Properties predicted by machine learning for possibly hypothetical materials (not simulated directly).

ML-r2SCAN with HSE06 band edges run on WB/ZnO(0001) Schottky contact (remark: this method failed a lab check) finished: electron Schottky barrier = -0.2 eV
ML-r2SCAN with HSE06 band edges run on HfPd3 on 4H-SiC(0001) (remark: this method failed a lab check) finished: electron Schottky barrier = 1.5 eV
ML-r2SCAN with HSE06 band edges run on ZrSi₂/ZnO(101̄0) Schottky contact (remark: this method failed a lab check) finished: electron Schottky barrier = -0.3 eV
ML-r2SCAN with HSE06 band edges run on Eu on 6H-SiC(000-1) (remark: this method failed a lab check) finished: electron Schottky barrier = 2.2 eV
ML-r2SCAN with HSE06 band edges run on Ta₂Ni/α-Ga₂O₃(112̄0) Schottky contact (remark: this method failed a lab check) finished: electron Schottky barrier = 0.2 eV
ML-r2SCAN with HSE06 band edges run on V₅Si₃/CdTe(001) Schottky contact (remark: this method failed a lab check) finished: electron Schottky barrier = 0.4 eV
ML-r2SCAN with HSE06 band edges run on VIr/Si(110) Schottky contact, with interfacial Au (remark: this method failed a lab check) finished: electron Schottky barrier = 0.6 eV
ML-r2SCAN with HSE06 band edges run on YCu₅/CdZnTe₂(001) Schottky contact (remark: this method failed a lab check) finished: electron Schottky barrier = 0.4 eV
ML-r2SCAN with HSE06 band edges run on Zr₃Ga₂/GaN(0001̄) Schottky contact (remark: this method failed a lab check) finished: electron Schottky barrier = 0.9 eV
ML-r2SCAN with HSE06 band edges run on LaRh₂/SiGe(110) Schottky contact (remark: this method failed a lab check) finished: electron Schottky barrier = 0.7 eV
ML-r2SCAN with HSE06 band edges run on CaMg₂/AlSb(001) Schottky contact (remark: this method failed a lab check) finished: electron Schottky barrier = 0.5 eV
ML-r2SCAN with HSE06 band edges run on ScPd₃/F-terminated diamond(110) Schottky contact (remark: this method failed a lab check) finished: electron Schottky barrier = 0.7 eV
ML-r2SCAN with HSE06 band edges run on PdSn₃/diamond(001) Schottky contact (remark: this method failed a lab check) finished: electron Schottky barrier = 4.6 eV
ML-r2SCAN with HSE06 band edges run on Sc₅Si₃/Si(110) Schottky contact, with interfacial Sr (remark: this method failed a lab check) finished: electron Schottky barrier = 0.2 eV
ML-r2SCAN with HSE06 band edges run on La₂Ni₃/AlAs(110) Schottky contact (remark: this method failed a lab check) finished: electron Schottky barrier = 0.7 eV
ML-r2SCAN with HSE06 band edges run on NbRh₃/GaSb(001) Schottky contact (remark: this method failed a lab check) finished: electron Schottky barrier = 0.5 eV
ML-r2SCAN with HSE06 band edges run on BaGe₆/3C-SiC(001) Schottky contact (remark: this method failed a lab check) finished: electron Schottky barrier = 0.3 eV
ML-r2SCAN with HSE06 band edges run on MoAl₅/Si(111) Schottky contact, with interfacial Ge (remark: this method failed a lab check) finished: electron Schottky barrier = 0.5 eV
ML-r2SCAN with HSE06 band edges run on La₃Se₄/O-terminated diamond(111) Schottky contact (remark: this method failed a lab check) finished: electron Schottky barrier = 3.7 eV
ML-r2SCAN with HSE06 band edges run on YB₁₂/Si(111) Schottky contact (remark: this method failed a lab check) finished: electron Schottky barrier = 0.5 eV
ML-r2SCAN with HSE06 band edges run on Mo₈P₅/ZnO(0001̄) Schottky contact (remark: this method failed a lab check) finished: electron Schottky barrier = 0.1 eV
ML-r2SCAN with HSE06 band edges run on V₃Rh/CdZnTe₂(001) Schottky contact (remark: this method failed a lab check) finished: electron Schottky barrier = 0.9 eV
ML-r2SCAN with HSE06 band edges run on Au₃Cu/diamond(001) Schottky contact (remark: this method failed a lab check) finished: electron Schottky barrier = 4.4 eV
ML-r2SCAN with HSE06 band edges run on PtZn/InP(001) Schottky contact (remark: this method failed a lab check) finished: electron Schottky barrier = 0.3 eV